Surrogate-model predictions

HfO2 [Pca21], Y on Hf's site next to a vacancy of Hf
functional: ML-HSE06
remark: shallow levels aren't counted
(0/-1) level relative to the valence band maximum: 1.1 eV

4H-SiC, O interstitial next to a Sc-for-Si substitution
functional: estimated HSE06
remark: shallow levels aren't counted
(0/-1) level relative to the valence band maximum: 1.07 eV

alpha-Al₂O₃ [R3̄c, rhombohedral], N-for-O substitution next to a Fe-for-Al substitution
functional: surrogate HSE06
remark: shallow levels aren't counted
(+3/+2) level relative to the valence band maximum: 0.92 eV